Formula  Symmetry  Theory  Electronic permittivity
BaGa2Te4  Cccm  ML-HSE06 hybrid DFT  7.2
Ca(NH3)CO3  Pna21  ML-HSE06 hybrid DFT  2.4